Surrogate-model predictions

surrogate r2SCAN+rVV10 gives cubic ThRh3(110) on a cubic PdAs2(100) substrate a work of separation of 3.32 J m-2.

surrogate r2SCAN+rVV10 predicts that I4/mcm W2B(101) on Fm-3m TaC(100) has a work of separation of 3.68 J m-2.

surrogate r2SCAN+rVV10 gives rhombohedral InSe(0001) on a monoclinic LaNbO4(22-1) substrate a work of separation of 0.41 J m-2.

surrogate r2SCAN+rVV10 gives cubic Ir(110) on a TiSi2(001) [Fddd] substrate a work of separation of 5.13 J m-2.

surrogate r2SCAN+rVV10 predicts that tetragonal Nb5Ge3(110) on a cubic CdSe(110) substrate (remark: this method failed a lab check: work of separation) has a work of separation of 1.99 J m-2.

surrogate r2SCAN+rVV10 gives W(110)/Ca-terminated orthorhombic perovskite-type CaTiO3(010) (remark: this method failed a lab check: a work of adhesion's change between two substrates) a work of separation of 1.47 J m-2.

surrogate r2SCAN+rVV10 predicts that cubic ThTe(110) on a tetragonal CuGaSe2(110) substrate (remark: this method failed a lab check: work of separation) has a work of separation of 1.55 J m-2.

surrogate r2SCAN+rVV10 predicts that hexagonal Ti2AlN(0001) on a cubic LaNi2(100) substrate has a work of separation of 3.65 J m-2.

surrogate r2SCAN+rVV10 predicts that rhombohedral Ca2Pt3O8(0001) on an orthorhombic Na2PtO2(011) substrate has a work of separation of 1.47 J m-2.

surrogate r2SCAN+rVV10 predicts that tetragonal AgInSe2(110) on a rhombohedral KTbS2(10-14) substrate has a work of separation of 0.49 J m-2.

surrogate r2SCAN+rVV10 gives tetragonal ZnSnAs2(100) on a cubic RbMnF3(100) substrate a work of separation of 0.77 J m-2.

surrogate r2SCAN+rVV10 gives orthorhombic AlInN2(100) [wurtzite (11-20)] on a rhombohedral CaSnO3(01-12) substrate a work of separation of 2.78 J m-2.